At the ML-HSE06 level, Al2Zn2GaAgSe7 in No. 121 shows an estimated bandgap of 2.29 eV.
At the ML-HSE06 level, Li2ZrI6 (lithium zirconium iodide) in No. 148 shows an estimated bandgap of 2.57 eV.
According to ML-HSE06, Ca4Mg3Co2O9 (calcium magnesium cobalt oxide) in No. 2 has an estimated bandgap of 4.26 eV.
According to ML-HSE06, K3Ce2ScSe6 (potassium cerium scandium selenide) in No. 12 has an estimated bandgap of 2.84 eV.
According to ML-HSE06, Tl2Si3Ag2Ge8Te16 in No. 2 has an estimated bandgap of 1.25 eV.
According to ML-HSE06, HoTiTe2 (holmium titanium telluride) in No. 166 (remark: 4f levels left out) has an estimated bandgap of 0.00 eV.
At the ML-HSE06 level, SrGe8O2 in P-3m1 shows an estimated bandgap of 0.87 eV.
According to ML-HSE06, CsLiLaO3 in Cmcm has an estimated bandgap of 0.61 eV.
At the ML-HSE06 level, GeSe3 in P1 shows an estimated bandgap of 1.92 eV.
At the ML-HSE06 level, GaTi4S8 in F-43m shows an estimated bandgap of 0.79 eV.
According to ML-HSE06, Sr2CuNi2V3O12 in No. 2 has an estimated bandgap of 2.54 eV.
According to ML-HSE06, ZrMnCoP2 in I-4m2 has an estimated bandgap of 0.00 eV.
At the ML-HSE06 level, AgCu2ScSe4 (silver copper scandium selenide) in No. 121 shows an estimated bandgap of 0.00 eV.
According to ML-DD-r2SCANH with spin-orbit coupling, CuMgO2 (copper magnesium oxide) in No. 166 has an estimated bandgap of 2.91 eV.
According to ML-HSE06, CaHfSe3 (calcium hafnium selenide) in No. 11 has an estimated bandgap of 1.37 eV.
According to ML-HSE06, La8FeSn3Mo9Rh2 in No. 10 has an estimated bandgap of 0.00 eV.